Properties predicted by machine learning for materials that may not exist

SrF2 [Pnma], at 300 K
functional: ML-r²SCAN+rVV10
isotope-pure lattice thermal conductivity (LTC): 2.86 W m⁻¹ K⁻¹